Estimates, from a fitted model

# ML-estimated bandgap [electron-volts]; ML-estimated total thermal conductivity [W/(cm K)]; ML-estimated Vickers hardness H_V [GPa]; ML-estimated volume per atom [Å³/atom]
Na0.95K0.05PrHf2S6 is 1.88 0.0121 2.87 23
Zn6As7 is 0.92 0.0182 3.65 19.9
MgSi is 0.88 0.176 4.90 19.1
TeZn0.37Hg0.63 is 0.43 0.0099 0.63 31
hexagonal Al0.8In3.2SiC4 [No. 186] is 1.58 0.067 6.7 14.9
AsO is 3.34 0.0371 1.89 17.4
Mg0.62Zn0.38O is 5.33 0.068 8.2 9.6
lithium magnesium borate is 7.11 0.052 6.0 9.0
Te0.28Se0.72 is 1.32 0.0134 0.89 28
Ag3NaGa2S5 is 2.49 0.00460 1.91 22
CsMgAsO4 is 5.57 0.0187 3.47 17.5
InHg4As2.22Br3.78 is 1.78 0.00419 0.91 28
rhombohedral GdNa3Cl6 [No. 148] is 5.69 0.0129 0.88 26
ZrLa2O5 is 4.97 0.0322 7.6 15.6
Zn0.32Hg0.68Se is 0.52 0.0092 0.70 26
PbMo0.05W0.95O4 is 3.97 0.0150 2.52 15.0
Cd3AsSe4Br is 2.18 0.0062 1.27 27
CoP3Zn3 is 0.88 0.0333 6.2 16.4
Rb3Er3As4Se16 is 1.59 0.0068 1.42 29
K6HgTe4 is 1.91 0.0070 0.66 39
GdBSO2 is 3.97 0.0354 5.3 16.5
In0.1Ga0.9P is 2.24 0.239 8.1 21
BSbTe3 is 0.76 0.0112 1.39 29
Ge0.1Si0.9O2 is 7.74 0.0406 10.6 12.8
Mn2MgLi3SbP2 is 0.95 0.0324 3.91 18.4
EuNa2GeS4 is 2.55 0.0148 1.80 23
F2 is 6.13 0.0233 0.52 15.2
CeOF is 3.10 0.0432 6.8 15.4
AgYH2S3 is 2.79 0.0107 1.98 17.4
WPr2O6 is 3.59 0.0254 6.5 14.1
SmFeSb2O8 is 2.40 0.0356 9.4 12.2
Cu1.67Ag0.33ZnSnSe4 is 0.99 0.0205 2.29 23